This document contains no calculations or measurements, only machine-learned estimates of what each named method would give. Some random noise has been added.

For a film of Ca(111) on TiN(110) (rock salt structure) with C at 1.62 monolayer coverage at the interface (remark: this method has passed no lab check, and failed one on pairs that react), the relaxed separation work (lower of the values for leaving the impurity on the film or on the substrate) at the estimated r2SCAN+rVV10 level of theory is about 1.73 J/m².
Applied to N-ended ε-Fe2N-type Ta2N(0001) coated with K(110), with Zr impurities at 1.2e15 cm⁻² at the boundary (remark: not checked against measurements), estimated r2SCAN gives the relaxed interfacial work of separation as 0.85 J/m².
In estimated r2SCAN+rVV10, the relaxed separation energy per unit area associated with an interface holding 2.8 atoms/nm² of C between Tl(0001) and Ga2O3(100) (β-gallia structure) (remark: this method failed a lab check: a work of adhesion's change between two substrates) is 0.5 J/m².
Note that the estimated r2SCAN relaxed separation work for the TiN(001)/Ti-ended 312 MAX-type Ti3AlC2(0001) interface with Cl at an areal density of 13.3 nm^-2 (remark: not checked against measurements) is 0.4 J/m².
Based on estimated r2SCAN+rVV10, the relaxed adhesion energy (work per area to split the interface, minimized over which surface keeps the impurity) for the Ir(111)/Al-ended 312 MAX-type Ti3AlC2(0001) junction incorporating Mn at an areal density of 10.5 nm^-2 (remark: this method has passed no lab check, and failed one on pairs that react) is estimated at about 4.4 J/m².
[estimated r2SCAN+rVV10] The work of separation (relaxed separated slabs minus the joined interface, per unit area, with the impurity on its preferred side) for the Bi(0001)/YB6(111) (calcium hexaboride structure) interface with N impurities at 8.7e14 cm⁻² (remark: this method has passed no lab check, and failed one on pairs that react) is about 0.5 J/m².
The work of separation obtained with estimated r2SCAN for a film of Ag(111) on rock salt-type TaN(001) with 1.2e15 O atoms per square centimetre at the interface (remark: not checked against measurements) is 0.1 J/m².
The value we adopt for the estimated r2SCAN relaxed work of separation of the NiAl(110)/Ta-ended Ta2B(001) (CuAl2 structure) junction incorporating O at 0.21 monolayer coverage (remark: not checked against measurements) is 2.0 J/m².
For a system consisting of the Zn(0001)/SrMoO4(001) (scheelite structure) boundary decorated with O at 0.33 monolayer coverage (remark: not checked against measurements), the estimated r2SCAN work of separation after relaxation is 0.64 J/m².
The relaxed separation work (lower of the values for leaving the impurity on the film or on the substrate) that estimated r2SCAN+rVV10 assigns to the TiN(001)/ThO2(110) (fluorite structure) interface with a sheet density of 1.2e15 O atoms per cm² (remark: this method failed a lab check: a work of adhesion's change between two substrates) is 0.54 J/m².
The estimated r2SCAN+rVV10 prediction for the relaxed work of separation (cost per unit area of detaching the film, with the impurity on the more favourable face) of Sr(001) on orthorhombic perovskite-type LaScO3(100) with a sheet density of 8.7e14 C atoms per cm² where the two meet (remark: this method failed a lab check: a work of adhesion's change between two substrates) is 0.4 J/m².
[estimated r2SCAN+rVV10] The relaxed work of separation (cost per unit area of detaching the film, with the impurity on the more favourable face) for a layer of Sn(100) on a substrate of MoB2(10-14) (rhombohedral MoB2 structure) with H at an areal density of 3.2 nm^-2 sandwiched between them (remark: this method has passed no lab check, and failed one on pairs that react) is about 1.4 J/m².
Property: relaxed work of separation (cost per unit area of detaching the film, with the impurity on the more favourable face); system: TiSi-ended Ti5Si3(10-11) (Mn5Si3 structure) covered first with 7.4e14 N atoms per square centimetre and then with Cr(110) (remark: not checked against measurements); estimated r2SCAN value: 3.5 J/m2.
Within estimated r2SCAN, the interfacial work of separation for Co(0001) on MgWO4(010) (wolframite structure) with Cl at a coverage of 0.77 ML trapped beneath the film (remark: not checked against measurements) comes to 0.0 J/m².
Method: estimated r2SCAN; property: work of separation (relaxed, with the impurity staying on whichever surface gives the lower energy); structure: the Au(111)/Nb2O5(111) (B-type pentoxide structure) interface with 0.36 ML of S (remark: not checked against measurements); value: 0.3 J/m².
